Estimated by a model fitted to DFT

Task: estimate the estimated r²SCAN+rVV10 result for the Fm$\bar{3}$m NdSb(100)/P4$_2$/mnm MgSb$_2$O$_6$(001) interface (remark: this method failed a lab check: work of separation).
Answer: work of separation per unit area 2.9 J/m²

Task: estimate the estimated r²SCAN+rVV10 result for the Pmc2$_1$ ScAlN$_2$(100) [wurtzite (11-20)]/P4$_2$/mnm MnF$_2$(101) interface.
Answer: work of separation per unit area 2.6 J/m²

Task: estimate the estimated r²SCAN+rVV10 result for Cmc21 BaMgF4(010) on P-43m Cu3TaTe4(100).
Answer: work of separation per unit area 0.4 J/m²

Task: estimate the estimated r²SCAN+rVV10 result for Cmcm ScGe(001) on Pm-3n V3Sb(110).
Answer: work of separation per unit area 3.6 J/m²

Q: What does estimated r²SCAN+rVV10 give for the F$\bar{4}$3m ZnSe(110)/P$\bar{4}$m2 AlInAs$_2$(001) [zincblende (100)] interface?
A: The work of separation per unit area is 0.5 J/m².

Task: estimate the estimated r²SCAN+rVV10 result for the I$\bar{4}$ Cu$_2$ZnSnS$_4$(100)/I4$_1$/amd In$_2$S$_3$(001) interface.
Answer: work of separation per unit area 0.3 J/m²

Task: estimate the estimated r²SCAN+rVV10 result for Pm-3m NdHg(111) on Fm-3m HfO2(111) (remark: this method failed a lab check: work of separation).
Answer: work of separation per unit area 1.1 J/m²

Task: estimate the estimated r²SCAN+rVV10 result for the F$\bar{4}$3m HfPdSn(100)/F$\bar{4}$3m GaN(100) interface.
Answer: work of separation per unit area 4 J/m²

Q: What does estimated r²SCAN+rVV10 give for Cc Cu2GeS3(010) on F-43m ZnS(110)?
A: The work of separation per unit area is 1.3 J/m².

Q: What does estimated r²SCAN+rVV10 give for the Fd$\bar{3}$m ZrW$_2$(111)/P6$_3$/mmc Ti$_3$AlC$_2$(0001) interface?
A: The work of separation per unit area is 5.6 J/m².

Task: estimate the estimated r²SCAN+rVV10 result for the Im$\bar{3}$m Na(110)/P6/mmm LaGa$_2$(10$\bar{1}$1) interface.
Answer: work of separation per unit area 1 J/m²

Task: estimate the estimated r²SCAN+rVV10 result for the I4/mmm Sr$_4$P$_2$O(001)/Fm$\bar{3}$m KI(110) interface.
Answer: work of separation per unit area 0.4 J/m²

Task: estimate the estimated r²SCAN+rVV10 result for the Pnma NiSi(011)/P6$_3$/mmc C(0001) interface.
Answer: work of separation per unit area 0.4 J/m²

Task: estimate the estimated r²SCAN+rVV10 result for the P6/mmm ZrB$_2$(11$\bar{2}$0)/Pnma BaI$_2$(001) interface (remark: this method failed a lab check: work of separation).
Answer: work of separation per unit area 0.8 J/m²

Task: estimate the estimated r²SCAN+rVV10 result for the Fm$\bar{3}$m Pd(100)/Fd$\bar{3}$m MgIn$_2$S$_4$(100) interface (remark: this method failed a lab check: work of separation).
Answer: work of separation per unit area 2.1 J/m²

Q: What does estimated r²SCAN+rVV10 give for the Fm$\bar{3}$m TiN(100)/Fm$\bar{3}$m LaN(100) interface (remark: this method failed a lab check: work of separation)?
A: The work of separation per unit area is 1.2 J/m².

Q: What does estimated r²SCAN+rVV10 give for Be(0001)/rock salt-structured TaC(001) (remark: this method has passed no lab check, and failed one on pairs that react)?
A: The interface separation energy is 2.1 J/m².

Q: What does estimated r²SCAN+rVV10 give for the P6/mmm YbSi$_2$(10$\bar{1}$1)/Pm$\bar{3}$m PbTiO$_3$(110) interface (remark: this method failed a lab check: work of separation)?
A: The work of separation per unit area is 1.7 J/m².

Task: estimate the estimated r²SCAN+rVV10 result for Fd-3m Ca2Nb2O7(110) on Fm-3m PbSe(110).
Answer: work of separation per unit area 0.5 J/m²

Q: What does estimated r²SCAN+rVV10 give for Ce(111)/rock salt-structured TiN(001) (remark: this method has passed no lab check, and failed one on pairs that react)?
A: The interface separation energy is 2.2 J/m².

Task: estimate the estimated r²SCAN+rVV10 result for Rh(111) on BaO-ended BaSnO3(001) (cubic perovskite structure) (remark: this method failed a lab check: a work of adhesion's change between two substrates).
Answer: interface separation energy 0.9 J/m²

Q: What does estimated r²SCAN+rVV10 give for the Pm$\bar{3}$m SrTiO$_3$(110)/P2$_1$/m HfSe$_3$(001) interface?
A: The work of separation per unit area is 0.3 J/m².

Q: What does estimated r²SCAN+rVV10 give for the Pm$\bar{3}$m CuAu$_3$(110)/R$\bar{3}$m TlErS$_2$(0001) interface (remark: this method failed a lab check: work of separation)?
A: The work of separation per unit area is 0.7 J/m².

Q: What does estimated r²SCAN+rVV10 give for the Imma BaAg$_2$(011)/Cmcm Nb$_2$B$_3$(010) interface?
A: The work of separation per unit area is 1.9 J/m².